Approximate values: calculated results with some random noise added.

Note on Sb-doped Co at 650 K: solute segregation energy at the strongest trapping site with approximate r²SCAN is -0.8 eV.
According to approximate r²SCAN, the solute segregation energy at the strongest trapping site for Ru-doped Ti at 400 K equals about -0.79 eV.
This section concerns Cd in Al at 500 K, whose solute segregation energy at the strongest trapping site in approximate r²SCAN is -0.68 eV.
We consider Ge in W at 400 K, for which the approximate r²SCAN solute segregation energy at the strongest trapping site is -1.70 eV.
We consider Mo-doped Ag at 850 K, for which the approximate r²SCAN solute segregation energy at the strongest trapping site is about -0.24 eV.
The table lists the approximate r²SCAN solute segregation energy at the strongest trapping site for Au in Pd at 800 K as -0.4 eV.
The value we adopt for the approximate r²SCAN solute segregation energy at the strongest trapping site of Nb-doped Cu at 500 K is about -1.14 eV.
Within the approximate r²SCAN approximation, the solute segregation energy at the strongest trapping site for Ge-doped Pd at 650 K takes the value about -1.22 eV.
Checked the approximate r²SCAN solute segregation energy at the strongest trapping site for Br-doped Au at 600 K and got -0.6 eV.
Estimated solute segregation energy at the strongest trapping site for Co in Ir at 500 K (approximate r²SCAN): -0.38 eV.
Applied to I in Ti at 500 K, approximate r²SCAN gives the solute segregation energy at the strongest trapping site as about -0.2 eV.
Within the approximate r²SCAN approximation, the solute segregation energy at the strongest trapping site for Cu-doped Mo at 400 K takes the value -1.22 eV.
For O-doped Au at 550 K, the solute segregation energy at the strongest trapping site at the approximate r²SCAN level of theory is -0.7 eV.
Property: solute segregation energy at the strongest trapping site; system: Mo-doped Pd at 500 K; approximate r²SCAN value: -0.5 eV.
Based on approximate r²SCAN, the solute segregation energy at the strongest trapping site for K in Ta at 800 K is estimated at about -1.68 eV.
